Estimates for ideal, clean interfaces

1. Re(0001) grown on Sb2Te(0001): ML-predicted r2SCAN+rVV10 W_sep 1.9 J m-2
2. Pm-3m HoTl(100) on P42/mnm TiO2(100): ML-predicted r2SCAN+rVV10 (remark: this method failed a lab check: work of separation) W_sep 2.64 J m-2